Machine-learning estimates, not calculations

| Formula | Method | Remark | Ideal work of separation (W_sep) [J/m2] |
|---|---|---|---|
| CoB(110) deposited on ZrS₂(0001) | surrogate r²SCAN+rVV10 | this method failed a lab check: work of separation | 1.1 |